Estimates for ideal, clean interfaces

Cr(110)/C(001) (diamond type) interface by surrogate r2SCAN+rVV10 (remark: this method failed its lab check) => reversible work per unit area to separate the interface into two free surfaces 3.88 J/m2
Pb(111)/orthorhombic perovskite-type LaGaO$_{3}$(100) interface by surrogate r2SCAN+rVV10 (remark: this method failed a lab check: a work of adhesion's change between two substrates) => reversible work per unit area to separate the interface into two free surfaces 0.59 J/m2
tetragonal Nb$_{5}$Se$_{4}$(110) with a rutile-type IrO$_{2}$(101) overlayer by surrogate r2SCAN+rVV10 => work per unit area to separate the interface into two free surfaces 2.3 J/m2
orthorhombic TaVO$_{5}$(100) with a tetragonal Bi$_{2}$O$_{2}$Se(112) overlayer by surrogate r2SCAN+rVV10 => work per unit area to separate the interface into two free surfaces 0.39 J/m2
α-V$_{3}$S(110) with a hexagonal AuSn(0001) overlayer by surrogate r2SCAN+rVV10 => work per unit area to separate the interface into two free surfaces 2.2 J/m2
hexagonal Mo$_{2}$GaC(0001) with a NaCl-type HgPo(100) overlayer by surrogate r2SCAN+rVV10 => work per unit area to separate the interface into two free surfaces 3.13 J/m2
Ibam Ti6Ge5(010) on P6/mmm AlB2(0001) by surrogate r2SCAN+rVV10 => work per unit area to separate the interface into two free surfaces 2.81 J/m2
SnSe(010) [Cmcm] with an orthorhombic OsAs$_{2}$(101) overlayer by surrogate r2SCAN+rVV10 => work per unit area to separate the interface into two free surfaces 1.3 J/m2
Pm-3m HfIr3(110) on P21/c NdS2(100) by surrogate r2SCAN+rVV10 (remark: this method failed a lab check: work of separation) => work per unit area to separate the interface into two free surfaces 2.51 J/m2
orthorhombic Bi$_{2}$O$_{2}$S(110) with an orthorhombic K$_{2}$Se$_{3}$(110) overlayer by surrogate r2SCAN+rVV10 => work per unit area to separate the interface into two free surfaces 0.46 J/m2
rhombohedral LaAlO$_{3}$(10$\bar{1}$4) with a cubic Cu$_{3}$NbSe$_{4}$(110) overlayer by surrogate r2SCAN+rVV10 => work per unit area to separate the interface into two free surfaces 0.9 J/m2
tetragonal PdS(001) with a body-centered cubic Mo(110) overlayer by surrogate r2SCAN+rVV10 (remark: this method failed a lab check: work of separation) => work per unit area to separate the interface into two free surfaces 3.21 J/m2